Learned estimates of DFT results for known or invented materials:

| compound | space group | system | method | remark | result |
|---|---|---|---|---|---|
| trigonal Se₂TcTe₆W₃ | P3m1, no. 156 | - | ML-r2SCAN meta-GGA | - | r2SCAN gap without the coupling 0.2 eV |
| rhombohedral InBO₃ (indium borate) | R3̄c, no. 167 | Mo-on-O substitution | ML-HSE06 hybrid DFT | further charges may be stable | transition level below conduction band (0/-1) 0.8 eV |